Estimated by a model fitted to DFT

- wurtzite AlN (P63mc), Ge on Al's site next to interstitial K: estimated DFT-HSE06 complex binding energy (p-type limit, EF = Ev, positive = bound) -0.52 eV
- HfZrO4 (hafnium zirconium oxide) (Pc, monoclinic), selenium-silicon pair (Se_O–Si_Zr), an ordered alloy: estimated DFT-HSE06 complex binding energy (Se_O^{+6} + Si_Zr^{0} → (Se_O-Si_Zr)^{+6}, positive = bound) 2.82 eV
- monoclinic HfO2 (P21/c, monoclinic), sodium-strontium pair (Na_Hf–Sr_Hf): ML-DFT-HSE06 complex binding energy (Na_Hf^{0} + Sr_Hf^{0} → (Na_Hf-Sr_Hf)^{0}, positive = bound) 1.51 eV
- bixbyite In2O3 (Ia-3), Sc on In's site next to interstitial Ni: ML-predicted DFT-HSE06 complex binding energy (Sc_In^{0} + Ni_i^{+2} → (Sc_In-Ni_i)^{+2}, positive = bound) 0.25 eV
- low quartz (SiO2), calcium-magnesium pair (Ca_Si–Mg_Si): ML-predicted DFT-HSE06 complex binding energy (Ca_Si^{0} + Mg_Si^{-1} → (Ca_Si-Mg_Si)^{-1}, positive = bound) 3.08 eV
- h-BN, beryllium-fluorine pair (Be_B–F_N): ML-estimated DFT-HSE06 complex binding energy (Be_B^{-1} + F_N^{+1} → (Be_B-F_N)^{0}, positive = bound) 2.51 eV
- alpha-Al2O3 (R-3c, rhombohedral), gallium-lanthanum pair (Ga_Al–La_Al): ML-estimated DFT-HSE06 complex binding energy (Ga_Al^{0} + La_Al^{+2} → (Ga_Al-La_Al)^{+2}, positive = bound) 0.18 eV
- wurtzite GaN (P63mc, hexagonal), oxygen-cobalt pair (O_N–Co_i): ML-predicted DFT-HSE06 complex binding energy (O_N^{+1} + Co_i^{+1} → (O_N-Co_i)^{+2}, positive = bound) -0.56 eV